Estimated by a model fitted to DFT

[estimated HSE06] o-HfO2 (space group Pca21), first-neighbour pair formed by one Nb atom in place of a host Hf atom and the O vacancy (remark: shallow levels aren't counted): ε(-3/-4) referenced to the valence band edge = 5.62 eV
[estimated HSE06] θ-Al2O3 (space group C2/m), substitutional Br on the O site paired with a single Cu atom replacing Al at nearest-neighbour distance (remark: shallow levels aren't counted): ε(+1/0) referenced to the valence band edge = 1.39 eV
[ML-HSE06] 4H-SiC, one Pt atom in place of a host Si atom and Sn at a site normally held by Si side by side (remark: shallow levels aren't counted): transition level above valence band (-2/-3) = 3.13 eV
[ML-HSE06] HfZrO4 (space group Pc), magnesium substituting for zirconium beside fluorine at an oxygen site, an ordered alloy (remark: shallow levels aren't counted): E(+1/-1) − E_VBM = 1 eV
[ML-estimated HSE06] monoclinic ZrO2, Sc on the Zr site next to a V_Zr vacancy (remark: shallow levels aren't counted): position of the -3/-5 level above the VBM = 2.26 eV